These calculated values have been blurred a little, so none is exact.

Going by approximate r²SCAN+rVV10 with HSE06 band edges, the Schottky barrier to the conduction band for the Al(111)/1L MoTe$_2$ junction (remark: this method failed a lab check: a barrier's change between two contacts, against spectra) should be 0.4 eV.
The approximate DFT-r2SCAN result for the (+1/0) charge transition level above the VBM of substitutional Ti on the Zr site in monoclinic zirconia is -0.19 eV.
The table lists the approximate DFT-r2SCAN (-3/-4) charge transition level above the VBM for a Ta–Al defect pair (Ta$_{Hf}$–Al$_{Hf}$) in ferroelectric orthorhombic hafnium oxide (remark: some electrons of Al_Hf–Ta_Hf(-3) may be the host's own; some electrons of Al_Hf–Ta_Hf(-4) may be the host's own; Al_Hf–Ta_Hf(-4) may not be converged) as about 4.23 eV.
According to approximate DFT-HSE06, the binding energy E$_b$ (neutral pair from neutral constituents, isolated defects minus complex) for a sulfur divacancy (Vac$_{S}$–Vac$_{S}$) in zinc-blende ZnS equals about 0.8 eV.
The entry for an interfacial C_Ge or C_Si defect in the Si$_{0.5}$Ge$_{0.5}$/Si(001) heterostructure (0.84×10¹⁴/cm²) (remark: the alloy is an ordered stand-in) records the approximate DFT-r2SCAN band line-up shift (Si$_{0.5}$Ge$_{0.5}$ minus Si) as 0.01 eV.
Applied to HfO$_2$(001) [Pbca] grown on BeS(110) [F$\bar{4}$3m], approximate r²SCAN+rVV10 with HSE06 band edges gives the valence band offset ΔE$_v$ (positive if lower in BeS) as about -2.6 eV.
Based on approximate r²SCAN+rVV10 with HSE06 band edges, the conduction band offset ΔE$_c$ (positive if lower in MoS$_2$) for the 2D heterostructure BiOCl/MoS$_2$ is estimated at about -0.68 eV.
If approximate DFT-r2SCAN is used for a vacant O site in α-quartz germanium dioxide (P3$_1$21), the resulting metastable (+2/+1) charge transition level above the VBM is about 2.6 eV.
Note on F on O's site next to Mg on Al's site in α-Al2O3 (R-3c): ΔE relative to the closest pair (lowest found, q = 0, d = 4.33 Å) with approximate DFT-r2SCAN is 0.45 eV.
Going by approximate HSE06 + SOC, the conduction band offset ΔE$_c$ (positive if lower in Hg$_{0.375}$Zn$_{0.625}$S$_{0.3125}$Se$_{0.6875}$) for a Hg$_{0.375}$Zn$_{0.625}$S$_{0.3125}$Se$_{0.6875}$/InP heterostructure, (110) orientation, at the in-plane lattice constant of InP (remark: this method failed a lab check: barrier for electrons) should be about 0.44 eV.
Q: What is the approximate PBE0 binding energy E$_b$ (B$_{N}$[0] + N$_{B}$[+1] -> (B$_{N}$-N$_{B}$)[+1], isolated defects minus complex) for a N–B defect pair (N$_{B}$–B$_{N}$) in h-boron nitride? A: about 4.71 eV.
Approximate DFT-r2SCAN puts the segregation energy from bulk Si for sulfur occupying the silicon site at the interface of GaP grown on (001)-oriented silicon (1.69×10¹⁴/cm²) at about -0.2 eV.
